Machine-learning estimates, not calculations

crystal	method	remark	result
Pnma Cr3C2(001) on Pnma MgB4(001)	ML-predicted r2SCAN+rVV10	this method failed a lab check: work of separation	ideal work of separation (W_sep) 4.85 J m⁻²
film of Mo2GaC(0001) [P6_3/mmc] on Li3Sb(111) [Fm-3m]	ML-predicted r2SCAN+rVV10	this method failed a lab check: work of separation	ideal work of separation (W_sep) 2 J m⁻²
film of Ga2O3(0001) [R-3c] on Li2O(111) [Fm-3m]	ML-predicted r2SCAN+rVV10	-	ideal work of separation (W_sep) 1.64 J m⁻²
CuZn(110) on BN(0001) (layered boron nitride structure)	ML-predicted r2SCAN+rVV10	this method failed its lab check	separation work 0.37 J m⁻²
film of Zr(10-10) [P6_3/mmc] on In2Si2O7(110) [C2/m]	ML-predicted r2SCAN+rVV10	this method failed a lab check: work of separation	ideal work of separation (W_sep) 3.23 J m⁻²
Ca(111)/LiTaO3(10−10) (lithium niobate type)	ML-predicted r2SCAN+rVV10	this method failed a lab check: a work of adhesion's change between two substrates	separation work 1.53 J m⁻²
film of Ta2Se3(10-1) [P2_1/m] on Pd7Se2(100) [P2_1/c]	ML-predicted r2SCAN+rVV10	-	ideal work of separation (W_sep) 1.11 J m⁻²
film of MoP2(111) [Cmc2_1] on Pt2Si(112) [I4/mmm]	ML-predicted r2SCAN+rVV10	-	ideal work of separation (W_sep) 2.38 J m⁻²